These calculated values have been blurred a little, so none is exact

Task: estimate the approximate HSE06 result for Te on Si's site next to interstitial N in diamond cubic Si in Fd-3m.
Answer: pairing energy (neutral pair from neutral constituents, positive means attraction) 1.05 eV

Task: estimate the approximate r2SCAN result for the Ca–vacancy pair moving on the Ga sublattice in GaN (q=-4) (remark: The guest and the vacancy have formal charges of one sign, so they may repel, and be kept together only by the definition).
Answer: 2D migration barrier in the (0 0 1) plane 2.05 eV